# Estimates from a network trained on simulations for materials that may not exist

ML-r²SCAN+rVV10 run on MnIn2Zr2Se6 (C2/m) finished: volume scaling exponent of the magnetic moment = 0.06
ML-r2SCAN meta-GGA run on Ti7MnC8 (P4_332, No. 212) finished: total magnetic moment per atom = 0.001 Bohr magnetons per atom
ML-r2SCAN meta-GGA run on Ca2FeSbO6 (P21/c), (10-1) surface finished: height of occupied surface states above the valence-band maximum (VBM) = 0.365 eV
ML-r²SCAN+rVV10 run on Mn2Tl2SbPS8 (P-1, No. 2) finished: cohesive energy Ec = 3.57 eV atom⁻¹
ML-r²SCAN+rVV10 shifted to the HSE06 gap run on C8H9ClSe4O (P-1, No. 2) finished: ideal solar conversion efficiency of a 0.5 micron thick PV cell without phonon-assisted absorption = 7.4 %
ML-r2SCAN meta-GGA run on CaMg4Rh2 (Cmmm) finished: ρ·λ = 15.1 ×10⁻¹⁶ Ω m²
ML-r2SCAN meta-GGA run on Ba6AgS5 (P-3m1, No. 164) finished: cV(298 K) = 0.266 J/g·K
ML-r2SCAN meta-GGA run on Ti6NiSn2 (P-62m, No. 189) finished: estimated electronic band gap Eg with SOC included = 0.00 eV
ML-r2SCAN meta-GGA run on Co3Ni2 (P4/nmm, No. 129) finished: minimum plasma energy ħω_p = 6.28 eV
ML-r²SCAN+U run on Mn2Pb2W3O18 (P4/m) finished: phonon contribution to the Helmholtz free energy (T = 100 K) = 68.2 meV per atom
ML-r2SCAN meta-GGA run on LaScO2Te (Cmcm) finished: DOS effective mass m*_DOS (holes) = 1.52 mₑ
ML-r²SCAN+U run on Gd5Se2O12 (Pmn2_1, No. 31), at a temperature of 300 K finished: median τ of heat-carrying phonons = 10.6 ps
ML-r2SCAN meta-GGA run on Ba4DyAl10Zn6Re4 (R3m) finished: crystal density = 6.69 g cm⁻³
ML-r²SCAN+rVV10 run on C12H12I2N2Pt (P2_1, No. 4) finished: formation energy per atom including spin-orbit coupling = -0.04 eV atom⁻¹
ML-r²SCAN+U and PBEsol+U run on ErCu3Mg4O12 (Im-3) finished: summed IR intensity ΣI_IR = 12527 km/mol
ML-r²SCAN+rVV10 with HSE06 band edges run on La3LiZnSe7 (P6_3, No. 173), Ca at the La position, at the allowed chemical potentials that minimize its formation energy (remark: further charges may be stable) finished: E_form at the VBM (q = 0) = 1.02 eV
ML-r2SCAN meta-GGA run on Li2Sm2C3 (Cmcm, No. 63) finished: crystal density = 5.47 g cm⁻³
ML-r2SCAN meta-GGA run on zinc selenate (I-4, No. 82) finished: phonon contribution to the Helmholtz free energy (T = 200 K) = 55.2 meV per atom
ML-r²SCAN+rVV10 run on Cs3La2Cl9 (R-3c, No. 167) finished: centroid of the phonon DOS = 115 1/cm
ML-r2SCAN meta-GGA run on Ca4Cu2O7 (P2_1/c, No. 14) finished: RI = 2.63
ML-r2SCAN meta-GGA run on CaHf(BO3)2 (R-3, No. 148) finished: estimated electronic band gap Eg with SOC included = 5.74 eV
ML-r2SCAN meta-GGA run on KRb3Cr4O14 (P-1, No. 2) finished: binding energy per atom relative to free atoms (SOC included) = 4.65 eV atom⁻¹
ML-r2SCAN meta-GGA run on IP4N7 (Pnma, No. 62) finished: average ħω_LO = 89.1 meV
ML-HSE06 hybrid DFT run on Ba16Be3P14 (P3221) finished: reflectance in the transparent region below the gap = 0.219